Values estimated by a neural network for possibly hypothetical materials (not first-principles results):

ML-r2SCAN+rVV10 run on amorphous In36B25Si23P16 oxide (remark: a learned potential made the glass) finished: mean coordination of the cations = 4.37
ML-r²SCAN run on TaCoSr2O6 in R-3c, no. 167 finished: r2SCAN gap without the coupling = 1.75 eV